Surrogate-model predictions

Formula & Symmetry & System & Functional & Remark & Result \\
\hline
hafnium oxide HfO$_2$ & Pca2$_1$ & Hf-site Na neighboring Cr at an interstitial site & ML-HSE & shallow levels aren't counted & transition level below conduction band (-1/-2) 2.32 eV \\
fluorite CeO$_2$ & - & O-site As neighboring Ce-site Y & ML-predicted HSE & shallow levels aren't counted & transition level below conduction band (+2/0) 1.54 eV \\